Surrogate-model predictions

## monoclinic HfO2 in P21/c, nearest-neighbor pair of substitutional Zr on the Hf sublattice and Fe on the Hf site
ML-estimated HSE06 results
remark: shallow levels aren't counted
thermodynamic 0/-1 level above the valence band: 1.14 eV

## 4H-SiC, Pt substituting for C in the first coordination shell of Pt occupying one C site
ML-HSE06 results
charge-conserving binding energy for Pt_C(-1) + Pt_C(-1) → Pt_C–Pt_C(-2): 0.86 eV